These calculated values have been blurred a little, so none is exact.

For the unrelaxed work of separation for the monolayer palladium diselenide/gold(110) interface, the approximate r2SCAN+rVV10 value is about 0.99 J/m².
Density functional theory with approximate r2SCAN puts the unrelaxed work of separation for crystalline Ta3AlC4 on amorphous Al2O3 (remark: a learned potential made the glass) at about 1.17 J/m².
For crystalline NbYN2 on amorphous Al2O3 with 7 O/nm² between them (remark: a learned potential made the glass), the approximate r2SCAN unrelaxed work of separation is 4.12 J/m².
Based on approximate r2SCAN, the unrelaxed work of separation for largely disordered AlHf on amorphous Al2O3 with 4.5 O/nm² between them (remark: a learned potential made the glass) is estimated at about 2.47 J/m².
Question: For the OsZr/amorphous hafnium silicate interface (remark: a learned potential made the glass), what is the unrelaxed work of separation in approximate r2SCAN? Answer: about 1.92 J/m².
